Machine-learning estimates, not calculations

Compound	Symmetry	System	Theory	Remark	Result
GeO2	-	interstitial Al atom in charge state -1, α-quartz	surrogate r2SCAN	-	migration barrier 1.84 eV
3C-SiC	F-43m	Ga occupying one Si site paired with a vacancy on the Si sublattice at nearest-neighbour distance	estimated HSE06	shallow levels aren't counted	transition level above valence band (-1/-2) 1.87 eV
Al2O3	C2/m	Sb on Al moving with a neighbouring V_Al in charge state -1, θ-phase	estimated r2SCAN	-	migration barrier 3.03 eV
β-Ga2O3	-	Mo_Ga-H_i complex	estimated HSE06	-	complex binding energy with E_F at the conduction band's bottom 0.1 eV
beta-Si3N4	-	complex of substitutional Ge on the Si sublattice and a K atom at an interstitial site	ML-HSE06	-	binding energy (positive if they attract) (Fermi level at the valence band's top) 0.11 eV
wurtzite AlN	P63mc	C_N-La_Al pair	ML-predicted HSE06	-	binding energy of the complex formed via C_N(+3) + La_Al(+1) → C_N–La_Al(+4) 1.99 eV
anatase (TiO2)	-	Cl at an O site paired with substitutional Cu on the Ti sublattice	ML-predicted HSE06	-	energy lowering upon pairing, Cl_O(+1) + Cu_Ti(-1) → Cl_O–Cu_Ti(0) 1.13 eV
polar orthorhombic HfO2	-	As_O substitutional defect and substitutional F on the O site side by side	surrogate HSE06	-	binding energy of the +8 complex -1.21 eV
Hf0.5Zr0.5O2 in hafnia's polar orthorhombic form, with Hf and Zr in alternate (001) planes	-	Mg replacing a Hf atom next to Na on the Zr site	ML-predicted HSE06	-	energy released by the reaction Mg_Hf(0) + Na_Zr(-1) → Mg_Hf–Na_Zr(-1) 1.41 eV
zinc-blende GaAs	-	nearest-neighbour configuration of a single O atom replacing As and one Hf atom in place of a host Ga atom	estimated HSE06	-	neutral-state association energy 1.63 eV
tetragonal ZrO2	-	C_O–V_O pair, q = 0	ML-predicted r2SCAN	-	migration barrier 2.23 eV
wurtzite GaN	-	single Ga interstitial and F at a site normally held by N side by side	ML-predicted HSE06	-	complex binding energy with E_F at the conduction band's bottom 2.03 eV
CuAu-I ordered InGaAs2	P-4m2	Ge substituting for Ga paired with a Nb_In substitution, an ordered alloy	estimated HSE06	-	E_B (neutral) 0.04 eV
cubic Y2O3	Ia-3	one Ti atom in place of a host Y atom in the first coordination shell of the Y monovacancy	estimated HSE06	-	energy lowering upon pairing, Ti_Y(0) + v_Y(-3) → Ti_Y–v_Y(-3) 0.42 eV
InGaZnO4	P2/m	first-neighbour pair formed by one Ge atom in place of a host In atom and La at a site normally held by Zn, an ordered alloy	ML-estimated HSE06	-	binding energy (attraction positive) for Ge_In(+1) + La_Zn(+1) → Ge_In–La_Zn(+2) -0.09 eV
cubic BN	-	interstitial Ge in the +2 charge state	estimated HSE06	-	migration barrier 2.68 eV
hexagonal La2O3	P-3m1	substitutional B on the La site next to Hf at a site normally held by La	ML-predicted HSE06	-	binding energy (attraction positive) for B_La(-2) + Hf_La(0) → B_La–Hf_La(-2) 0.71 eV
TiN	Fm-3m	vacancy-assisted F on Ti sites (with V_Ti), rock-salt	estimated r2SCAN	-	kinetic barrier to long-range diffusion 3.39 eV
NiSi2	-	Hf_Si–V_Si complex, fluorite-type	estimated r2SCAN	-	long-range migration barrier 1.92 eV
α-quartz SiO2	P3221	Ba_Si-H_i pair	ML-HSE06	-	binding energy (positive if they attract) (Ba_Si(-2) + H_i(+1) → Ba_Si–H_i(-1)) 3.94 eV